Estimates for ideal, clean interfaces

[surrogate r²SCAN+rVV10] La (111)/TiC (001) (rock salt type) (remark: this method has passed no lab check, and failed one on pairs that react): work of separation = 2.32 J/m²
[surrogate r²SCAN+rVV10] Pd(001) on LiF(110) (rock salt structure) (remark: this method failed a lab check: a work of adhesion's change between two substrates): work of separation = 0.64 J/m²